Predictions of a model fitted to DFT for possibly hypothetical materials (not simulated directly)

[ML-r²SCAN] largely disordered Lu3Nb on amorphous Al2O3 with 4.5 O/nm² between them (remark: a learned potential made the glass; this method failed a lab check): effective work function (EWF) = 3.22 eV